Neural-network predictions for real and hypothetical materials (not calculations).

## crystalline TiFe deposited on zirconia
ML-DFT-r2SCAN results
remark: a learned potential made the glass
ideal work of separation with unrelaxed surfaces: 4.3 J/m2

## AgMn deposited on hafnium oxide, with 4.5 O/nm² at the interface
ML-DFT-r2SCAN results
remark: a learned potential made the glass
ideal work of separation with unrelaxed surfaces: 2.5 J/m2

## MgW deposited on alumina
ML-DFT-r2SCAN results
remark: a learned potential made the glass
ideal work of separation with unrelaxed surfaces: 1.7 J/m2

## crystalline HfNbC2 on amorphous Al2O3
ML-DFT-r2SCAN results
remark: a learned potential made the glass
ideal work of separation with unrelaxed surfaces: 1.4 J/m2

## crystalline AlTa on amorphous Al2O3
ML-DFT-r2SCAN results
remark: a learned potential made the glass
ideal work of separation with unrelaxed surfaces: 2.5 J/m2

## crystalline CuWN2 deposited on zirconia
ML-DFT-r2SCAN results
remark: a learned potential made the glass
ideal work of separation with unrelaxed surfaces: 1.9 J/m2

## largely disordered ScV deposited on hafnium silicate
ML-DFT-r2SCAN results
remark: a learned potential made the glass
ideal work of separation with unrelaxed surfaces: 3.7 J/m2

## Bi3Cu on amorphous ZrO2 with 7 O/nm² between them
ML-DFT-r2SCAN results
remark: a learned potential made the glass
ideal work of separation with unrelaxed surfaces: 2.4 J/m2

## NiOs on amorphous Al2O3
ML-DFT-r2SCAN results
remark: a learned potential made the glass
ideal work of separation with unrelaxed surfaces: 1.6 J/m2

## crystalline TaZrN2 deposited on alumina
ML-DFT-r2SCAN results
remark: a learned potential made the glass
ideal work of separation with unrelaxed surfaces: 1.1 J/m2

## HfAl deposited on hafnium oxide
ML-DFT-r2SCAN results
remark: a learned potential made the glass
ideal work of separation with unrelaxed surfaces: 2.9 J/m2

## La3Sb deposited on alumina
ML-DFT-r2SCAN results
remark: a learned potential made the glass
ideal work of separation with unrelaxed surfaces: 2.7 J/m2

## crystalline ReMg on amorphous HfO2
ML-DFT-r2SCAN results
remark: a learned potential made the glass
ideal work of separation with unrelaxed surfaces: 3.1 J/m2

## AlFe deposited on silica
ML-DFT-r2SCAN results
remark: a learned potential made the glass
ideal work of separation with unrelaxed surfaces: 0.7 J/m2

## Ru3Bi deposited on alumina
ML-DFT-r2SCAN results
remark: a learned potential made the glass
ideal work of separation with unrelaxed surfaces: 0.2 J/m2

## crystalline Pt3Nb on amorphous Al2O3 with 4.5 O/nm² between them
ML-DFT-r2SCAN results
remark: a learned potential made the glass
ideal work of separation with unrelaxed surfaces: 2.7 J/m2